crystal & theory & Schottky barrier Φ$_{n}$ [eV] \\
\hline
Ti(0001)/Ca-terminated CaTiO$_{3}$(010) interface & ML-r2SCAN+rVV10 with HSE06 band edges & 0.20 \\
Sb(0001)/LaScO$_{3}$(010) interface & ML-r2SCAN+rVV10 with HSE06 band edges & 2.94 \\
Cu$_{3}$Au(111)/baddeleyite-structured HfO$_{2}$(111) interface & ML-r2SCAN+rVV10 with HSE06 band edges & 1.92 \\
Os(0001)/InTaO$_{4}$($\bar{1}$11) interface & ML-r2SCAN+rVV10 with HSE06 band edges & 2.20 \\
Pb(111)/ZnO(11$\bar{2}$0) interface & ML-r2SCAN+rVV10 with HSE06 band edges & -0.06 \\
Co(0001)/LaAlO$_{3}$(10$\bar{1}$0) interface & ML-r2SCAN+rVV10 with HSE06 band edges & 1.91 \\
Cu(001)/KBr(110) interface & ML-r2SCAN+rVV10 with HSE06 band edges & 2.07 \\
Sn(100)/Na$_{2}$O(110) interface & ML-r2SCAN+rVV10 with HSE06 band edges & 0.52 \\
Cu(001)/MgO(110) interface & ML-r2SCAN+rVV10 with HSE06 band edges & 3.09 \\
CoAl(110)/LaScO$_{3}$(010) interface & ML-r2SCAN+rVV10 with HSE06 band edges & 2.92 \\
TiN(001)/MgGa$_{2}$O$_{4}$(001) interface & ML-r2SCAN+rVV10 with HSE06 band edges & 0.45 \\
Nb(110)/layered boron nitride-structured BN(0001) interface & ML-r2SCAN+rVV10 with HSE06 band edges & 2.60 \\
Re(0001)/LiF(110) interface & ML-r2SCAN+rVV10 with HSE06 band edges & 6.04 \\
Zr(0001)/ZnF$_{2}$(110) interface & ML-r2SCAN+rVV10 with HSE06 band edges & 1.06 \\
K(110)/tetragonal zirconia-structured HfO$_{2}$(101) interface & ML-r2SCAN+rVV10 with HSE06 band edges & 0.82 \\
Pt(111)/SrMoO$_{4}$(112) interface & ML-r2SCAN+rVV10 with HSE06 band edges & 1.92 \\
Sr(111)/NaF(110) interface & ML-r2SCAN+rVV10 with HSE06 band edges & 1.25 \\
K(110)/corundum-structured In$_{2}$O$_{3}$(11$\bar{2}$0) interface & ML-r2SCAN+rVV10 with HSE06 band edges & -0.74 \\
Rh(111)/KCl(001) interface & ML-r2SCAN+rVV10 with HSE06 band edges & 2.91 \\
Ir(111)/PbWO$_{4}$(001) interface & ML-r2SCAN+rVV10 with HSE06 band edges & 1.95 \\
Pd(001)/YVO$_{4}$(110) interface & ML-r2SCAN+rVV10 with HSE06 band edges & 0.73 \\
Sn(100)/KTaO$_{3}$(110) interface & ML-r2SCAN+rVV10 with HSE06 band edges & -0.53 \\
CuZn(110)/MgF$_{2}$(101) interface & ML-r2SCAN+rVV10 with HSE06 band edges & 3.25 \\
TiAl(101) on MgTiO3(10−14) (ilmenite structure) & ML-r2SCAN+rVV10 with HSE06 band edges & 0.79 \\